According to ML-r²SCAN, ScPaSe4 (R-3m) has a formation energy per atom of -1.64 eV/atom. At the ML-r²SCAN level, Tl2Cd3Te4 (Ibam, #72) shows a bulk elastic modulus of 21.7 GPa. According to ML-r²SCAN, the Mo2C/diamond(110) interface has an interface energy of 4.41 J m⁻². At the ML-r²SCAN level, HfTiPd2Cu2Zn2 (P-4m2, #115) shows a formation energy per atom of -0.39 eV/atom. At the ML-r²SCAN level, Ga3B2 (P3, #143) shows an estimated E_g of 0.00 eV. According to ML-r²SCAN, Ba4BeAlGe4N9 (P2_1, #4) has a valence-band hole effective mass of 2.03 mₑ. At the ML-r2SCAN on a learned potential's paths level, Mg_i diffusion in Mg6RhIr (Pmm2, #25) (path: the easiest) shows a migration energy ΔE_m of 0.18 eV. At the ML-r2SCAN with HSE06's shift level, a-(SiO2)0.919(La2O3)0.081 (remark: a learned potential made the glass; this method failed a lab check) shows an estimated Tauc-plot optical bandgap of 6.61 eV. According to ML-r²SCAN, Ca2Ir3O8 (C2/m, #12) has a valence-band hole effective mass of 3.9 mₑ. According to ML-r²SCAN, SrMn2Cu8 (I-42d) has a plasma energy of 3.29 eV. According to ML-r²SCAN, LaMg2Mn2Ag (P-4) has a room-temperature resistivity of 82 micro-ohm cm. According to ML-r2SCAN+rVV10 with HSE06 band edges, the ZrN(100)/PtS2 monolayer junction (remark: this method failed a lab check) has an n-type Schottky barrier height of 0.90 eV.